The following values are all machine-learning estimates of the named functional's results, rather than calculations or measurements. Some random noise has been added.

With exchange and correlation described by estimated r²SCAN+rVV10, the work of adhesion (energy per area to part the interface into relaxed surfaces, leaving the impurity where the energy is lower) for the Rh (001)/LiNbO₃ (112̄0) stack with 0.27 ML of nitrogen between the layers (remark: this method failed a lab check: a work of adhesion's change between two substrates) is 1.10 J m-2.
For interstitial scandium added to a vacancy with four As on neighbouring lattice sites in diamond cubic Si (Fd-3m, no. 227), we find the estimated HSE trapping energy (energy released when the neutral cluster binds one more neutral interstitial) to be about 3.0 eV.
Estimated HSE binding energy (positive if they attract) (between neutral defects) for Au on Si's site next to Ca on Si's site in zinc-blende SiGe (F-43m, an ordered alloy): about 0.9 eV.
Modelling a monovacancy with two As substituted in its first shell in diamond-cubic Ge (Fd-3m) after capturing the Pd_i defect with estimated HSE, one finds that the trapping energy (energy released when the neutral cluster binds one more neutral interstitial) is 3.23 eV.
Our estimated r²SCAN estimate of the interfacial work of separation for a layer of Ir (001) on a substrate of Li₂SiO₃ (100) with 1.4e15 zirconium atoms per square centimetre sandwiched between them (remark: not checked against measurements) is 0.79 J m-2.
Evaluating the binding energy of the complex for neutral defects (positive means attraction) for Nbᵢ-Cuᵢ in Hf1 O2 (Pca2₁) with estimated HSE gives 0.5 eV.
The estimated r²SCAN prediction for the impurity-modified work of separation of Nb (110) on YF₃ (010) with 8.4 atoms/nm² of fluorine between them (remark: not checked against measurements) is 0.5 J m-2.
Estimated HSE puts the association energy (neutral defects, positive = bound) for the Ta-La pair (Ta(In)–La(In)) in InP at 0.99 eV.
Modelling the Ag-Mg pair (AgGe–MgGe) in zinc-blende Si0.5Ge0.5 (an ordered alloy) with estimated HSE, one finds that the binding energy (> 0 is attractive) for neutral pair from neutral constituents is 0.5 eV.
System: Zn on C's site next to Zr on C's site in C (Fd-3m); functional: estimated HSE; binding energy (positive if bound) for neutral pair from neutral constituents: 2.46 eV.
We report the estimated r²SCAN relaxed film-substrate work of separation for CuPd (110) bonded to tetragonal zirconia-structured HfO₂ (101) with fluorine at a coverage of 1/3 ML in between (remark: not checked against measurements) as about 1.0 J m-2.
The table lists the estimated r²SCAN relaxed separation work (lower of the values for leaving the impurity on the film or on the substrate) for the CuAu (101)/NaF (001) boundary decorated with 5.6 atoms of nitrogen per square nanometre (remark: not checked against measurements) as 0.1 J m-2.
Estimated r²SCAN+rVV10 puts the relaxed work of separation (cost per unit area of detaching the film, with the impurity on the more favourable face) for the Li (110)/N-terminated Ta₂N (1̄21̄1) junction incorporating chlorine at 2.0 atoms per nm² (remark: this method has passed no lab check, and failed one on pairs that react) at about 2.0 J m-2.
In the case of the In-Fe pair (InGe–FeGe) in diamond-cubic Ge, the E_bind (energy released on pairing) for neutral pair from neutral constituents from estimated HSE is -0.1 eV.
In estimated r²SCAN, the segregation energy (final minus initial energy as the dopant leaves the semiconductor interior for the best interface site) associated with the Sb_Si substitutional defect located at the Si (110)/PdSi (MnP type) boundary (remark: an idealized interface) is -1.13 eV.
For La (001)/B-terminated TiB₂ (0001) with sulfur at a dose of 9.5e14 cm^-2 between film and substrate (remark: this method has passed no lab check, and failed one on pairs that react), we find the estimated r²SCAN+rVV10 relaxed work of separation to be 2.3 J m-2.
System: a Cr–Cu defect pair (Cr_Ge–Cu_i) in zinc-blende Si0.5Ge0.5 (ordered mixed crystal); functional: estimated HSE; binding energy of the complex for neutral pair from neutral constituents (energy released on pairing): 2.2 eV.
